Values estimated by a neural network for possibly hypothetical materials

## monolayer ZrSe3 on Td-MoTe2
ML-r²SCAN+rVV10 with HSE06 band edges results
remark: this method failed a lab check
Schottky barrier Φ_n: 0.40 eV

## monolayer WSSe (Se side down)/cobalt (10-10) interface
ML-r²SCAN+rVV10 with HSE06 band edges results
remark: this method failed a lab check
Schottky barrier Φ_n: 0.85 eV

## monolayer tungsten disulfide/nickel monoaluminide (110) interface
ML-r²SCAN+rVV10 with HSE06 band edges results
remark: this method failed a lab check
Schottky barrier Φ_n: 0.68 eV

## monolayer WSSe (Se side down)/ruthenium (11-20) interface
ML-r²SCAN+rVV10 with HSE06 band edges results
remark: this method failed a lab check
Schottky barrier Φ_n: 1.04 eV

## monolayer gallium(II) sulfide/titanium diselenide interface
ML-r²SCAN+rVV10 with HSE06 band edges results
remark: this method failed a lab check
Schottky barrier Φ_n: 1.86 eV

## monolayer bismuth telluride/silver (111) interface
ML-r²SCAN+rVV10 with HSE06 band edges results
remark: this method failed a lab check
Schottky barrier Φ_n: -0.83 eV

## monolayer PdSe2 on NbS2
ML-r²SCAN+rVV10 with HSE06 band edges results
remark: this method failed a lab check
Schottky barrier Φ_n: 1.81 eV

## monolayer tin monosulfide/magnesium (10-10) interface
ML-r²SCAN+rVV10 with HSE06 band edges results
remark: this method failed a lab check
Schottky barrier Φ_n: 0.55 eV

## monolayer SnSe on PtTe
ML-r²SCAN+rVV10 with HSE06 band edges results
remark: this method failed a lab check
Schottky barrier Φ_n: 1.23 eV

## monolayer zirconium disulfide/thallium (10-10) interface
ML-r²SCAN+rVV10 with HSE06 band edges results
remark: this method failed a lab check
Schottky barrier Φ_n: 0.28 eV

## monolayer zirconium trisulfide/iridium (111) interface
ML-r²SCAN+rVV10 with HSE06 band edges results
remark: this method failed a lab check
Schottky barrier Φ_n: 0.26 eV

## monolayer bismuth oxybromide/tin (101) interface
ML-r²SCAN+rVV10 with HSE06 band edges results
remark: this method failed a lab check
Schottky barrier Φ_n: -0.35 eV

## monolayer zirconium disulfide/tungsten disilicide (110) interface
ML-r²SCAN+rVV10 with HSE06 band edges results
remark: this method failed a lab check
Schottky barrier Φ_n: 0.38 eV

## monolayer SnO on NiAl(110)
ML-r²SCAN+rVV10 with HSE06 band edges results
remark: this method failed a lab check
Schottky barrier Φ_n: 1.41 eV

## monolayer antimonene on Cr(100)
ML-r²SCAN+rVV10 with HSE06 band edges results
remark: this method failed a lab check
Schottky barrier Φ_n: 1.11 eV

## monolayer lead iodide/chromium (110) interface
ML-r²SCAN+rVV10 with HSE06 band edges results
remark: this method failed a lab check
Schottky barrier Φ_n: 1.04 eV

## monolayer Bi2Se3 on Os(0001)
ML-r²SCAN+rVV10 with HSE06 band edges results
remark: this method failed a lab check
Schottky barrier Φ_n: -0.65 eV

## monolayer indium monoselenide/iridium ditelluride interface
ML-r²SCAN+rVV10 with HSE06 band edges results
remark: this method failed a lab check
Schottky barrier Φ_n: 0.84 eV

## monolayer MoSSe (Se side down)/purple plague (111) interface
ML-r²SCAN+rVV10 with HSE06 band edges results
remark: this method failed a lab check
Schottky barrier Φ_n: 0.73 eV

## monolayer phosphorene/aluminum (110) interface
ML-r²SCAN+rVV10 with HSE06 band edges results
remark: this method failed a lab check
Schottky barrier Φ_n: 0.38 eV

## monolayer bismuth oxybromide/Cu3Au (111) interface
ML-r²SCAN+rVV10 with HSE06 band edges results
remark: this method failed a lab check
Schottky barrier Φ_n: -0.33 eV

## monolayer molybdenum ditelluride/niobium diselenide interface
ML-r²SCAN+rVV10 with HSE06 band edges results
remark: this method failed a lab check
Schottky barrier Φ_n: 1.37 eV

## monolayer platinum disulfide/gold (110) interface
ML-r²SCAN+rVV10 with HSE06 band edges results
remark: this method failed a lab check
Schottky barrier Φ_n: 0.84 eV

## monolayer ZrS2 on V(110)
ML-r²SCAN+rVV10 with HSE06 band edges results
remark: this method failed a lab check
Schottky barrier Φ_n: 0.66 eV